Values estimated by a neural network for known or invented materials:

At the ML-r2SCAN+rVV10 with HSE06 band edges level, yttrium fluoride (010) covered by calcium(111) shows an electron barrier of 2.27 eV.
At the ML-r²SCAN level, NaSeCuSi (Pmn21) shows an energy of formation of -0.42 eV/atom.
At the ML-r²SCAN level, the gallium phosphide (100)/Mo3Ga interface shows an interface energy of 1.22 J/m².
At the ML-r²SCAN level, trigonal Ag2NiSiS4 (P-3m1) shows a bulk modulus of 84 GPa.
According to ML-r²SCAN, tetragonal Hf3Fe2Co (P4/mmm) has a plasma frequency of 3.95 eV.
At the ML-r2SCAN+rVV10 level, triclinic C5H12ClNO (P1) shows a hole mass of 10.1 m_e.
At the ML-r²SCAN level, trigonal WS2O9 (P3221) shows a mean electron mass of 7.0 m_e.
According to ML-HSE06 with spin–orbit coupling, the In0.5625Al0.0625Ga0.375As–In0.1875Al0.5625Ga0.25As0.375Sb0.625 heterointerface, pseudomorphic on InP(001) (remark: this method failed a lab check) has a hole barrier from the first layer into the second of -0.40 eV.
According to ML-r²SCAN, the hexagonal V2ZnN (10-10) surface (P63/mmc) has a work function of 4.03 eV.
At the ML-r2SCAN+rVV10 with HSE06 band edges level, gold(III) oxide (110) on top of lanthanum zirconate (110) shows a valence offset (film less substrate) of 0.46 eV.
At the ML-r2SCAN+rVV10 with HSE06 band edges level, molybdenum trioxide (100) on top of KErS2(10-14) (remark: 4f levels left out) shows a valence offset (film less substrate) of -2.60 eV.
According to ML-r²SCAN, Li2TaNbSe4 (P-6m2) (at 300 K) has an isotopically pure lattice thermal conductivity of 8.0 W/(m K).
According to ML-r2SCAN with HSE06 band edges, a copper interstitial defect in tetragonal Al2SnSe (I-42d) (in the growth that favours it most) (remark: further charges may be stable) has a formation energy with Fermi level in mid gap of 1.38 eV.
According to ML-HSE06 with spin–orbit coupling, the AlGaN (Al fraction 0.5)–InAlN (In fraction 0.1875) heterointerface, pseudomorphic on AlN(0001) (remark: this method failed a lab check) has an electron barrier from the first layer into the second of -0.41 eV.
According to ML-r2SCAN+rVV10, tetragonal RuTeZn6 (P4/m) has an energy of formation of -0.10 eV/atom.
According to ML-r²SCAN, non-crystalline Ti0.59Te0.3Ta0.11O2.055 (remark: a learned potential made the glass) has a static dielectric constant of 25.4.